# Properties predicted by machine learning for known or invented materials (not simulated directly)

[ML-r2SCAN+U] NiRhIrO6 (P-31c): modulus of rigidity = 73 GPa
[ML-DFT-r2SCAN] ZnRuGa2 (P4/mmm): modulus of rigidity = 57 GPa
[ML-r2SCAN+rVV10] Ca4BiSbO (I4mm): modulus of rigidity = 35.2 GPa
[ML-DFT-r2SCAN] Sr3Tc7Ga2 (#166): modulus of rigidity = 36.5 GPa